Neural-network predictions for known or invented materials:

ML-r2SCAN and r2SCAN+rVV10 gives In(TeO₃)Cl (P2₁/c) an ε(0) of 12.3.
ML-DFT-HSE06 predicts that CaSrSnO₄ (Cmcm) has a high-frequency dielectric constant ε∞ of 3.47.
ML-DFT-r2SCAN predicts that LaBiO₃ (C2) (remark: without LO-TO splitting) has an ω_max(Γ) of 579 cm-1.
ML-DFT-r2SCAN gives one tellurium and one palladium atom with their lattice sites swapped in Pd₆Sn₂Te (P6̄2m) (charge: 0) an antisite pair formation energy (nearby sites) of 2.23 eV.